Lu4GeSb2Se [P2/m]; ML-r2SCAN+rVV10; shear modulus G 50 GPa
CoIr₂S₅ [P1̄, #2]; ML-r2SCAN+rVV10; shear modulus G 60 GPa
CaHgP₂O₇ [Cmm2, #35]; ML-r2SCAN meta-GGA; shear modulus G 31 GPa
LaCu₄Sb₃ [P4/mmm, #123]; ML-r2SCAN meta-GGA; shear modulus G 22 GPa